Predictions of a model fitted to DFT for materials that may not exist

Ga$_4$(Te$_2$S$_6$)$_3$ (P2$_1$/c) was studied in ML-r2SCAN+rVV10, where its predicted band gap E$_g$ equals 1.65 eV. Within ML-r2SCAN, the (221) surface of Ag5Sb (C2/m) is found to have a workfunction of 4.48 eV. SiGe$_2$Te$_2$S$_{10}$ (Amm2) was studied in ML-r2SCAN+rVV10, where its E$_{form}$ equals -0.26 eV per atom. Within ML-r2SCAN+U, NaHgF$_3$ (Pnma) is found to have a conduction-band effective mass of 0.55 m_e. CaRh$_2$Ge$_4$S$_6$ (Pbca) was studied in ML-r2SCAN, where its conduction-band effective mass equals 0.78 m_e. Within ML-r2SCAN, RbKNaGaCl$_6$ (P2$_1$) is found to have a shear modulus G of 8.4 GPa. Within ML-r2SCAN, Ac$_{12}$Nd$_3$YBe$_{16}$Se$_{40}$ (P1) is found to have an electronic contribution to the dielectric constant of 6.65. Within ML-r2SCAN, BaSrBiNbO$_6$ (P222) is found to have a static dielectric constant κ of 70. a Si$_{0.21875}$Ge$_{0.71875}$Sn$_{0.0625}$/Si heterostructure, pseudomorphic on Ge(110) was studied in ML-HSE06 with spin–orbit coupling (remark: this method failed a lab check), where its valence band discontinuity ΔE$_v$ (positive if higher in Si$_{0.21875}$Ge$_{0.71875}$Sn$_{0.0625}$) equals 0.50 eV. the Ni$_5$Sn(100) surface (Cmmm) was studied in ML-r2SCAN+rVV10, where its E$_{surf}$ equals 2.21 J/m^2. Within ML-r2SCAN, TaNbCrMn (P4mm) is found to have a bulk modulus B of 221 GPa. TaAs(001) (I4$_1$md)/AgGaS$_2$(101) (I$\bar{4}$2d) was studied in ML-r2SCAN+rVV10 with HSE06 band edges (remark: this method failed a lab check), where its Schottky barrier Φ$_n$ equals 0.81 eV.